ML estimates for materials that may not exist (not simulated directly).

Calculations on the point defect N_S in KCuS (Pnma) with ML-r²SCAN+rVV10 with HSE06 band edges (remark: further charges may be stable) yield a transition level above valence band (0/-1) of 1.98 eV.

Calculations on ordered CuGaTe0.5S1.5 (C2) with ML-r²SCAN yield a shear modulus of 35.0 GPa.

With ML-r²SCAN+rVV10, we obtain for B-terminated VB2(0001) (aluminium diboride type) with a Ni(111) overlayer (remark: this method failed a lab check) a work of separation of 4.63 J/m².

With ML-r²SCAN+rVV10, we obtain for TaHO2 (R3m) a mean electron mass of 1.02 electron masses.

Calculations on the PtRe–amorphous ZrO2 interface with ML-r²SCAN (remark: a learned potential made the glass; this method failed a lab check) yield an effective work function of 4.63 eV.

With ML-r²SCAN, we obtain for a dilute Al solute in Pd (Fm-3m) a heat of solution from its element of -2.68 eV.

With ML-r²SCAN, we obtain for SrCu4O5 (Pmma) a predicted band gap of 0.70 eV.

Calculations on the interface of PbHfO3 with NaSbO3 (substrate: SrZrO3(001)) with an ML model of a dielectric-dependent hybrid + SOC (remark: this method failed a lab check) yield a hole barrier from the first layer into the second of 1.15 eV.

Calculations on interstitial O in C14H12CdN8S2 (C2/c) (in the growth that favours it most) with ML-r²SCAN with HSE06 band edges (remark: further charges may be stable) yield a formation energy with Fermi level in mid gap of 1.77 eV.

With ML-r²SCAN, we obtain for Ag4(SeO4)Te (P213) a shear modulus of 13.9 GPa.

Calculations on the MgSi–amorphous ZrO2 interface with ML-r²SCAN (remark: a learned potential made the glass; this method failed a lab check) yield an effective work function of 3.58 eV.

With ML-r²SCAN+rVV10, we obtain for ZnGa2O4(001) (spinel type) with an Al3Sc(111) overlayer (remark: this method failed a lab check) a work of separation of 1.55 J/m².